1. monoclinic K₂SrCdBr₆ (P2₁/c): ML-r2SCAN+rVV10 predicted least direct gap 4.05 eV